Within ML-r2SCAN+rVV10, the R-3m CuAlO2 (01-12)/Fd-3m Ge (110) interface, fit 4 (remark: this method failed a lab check) is found to have a work per unit area to separate the interface into two free surfaces of 0.7 J m⁻².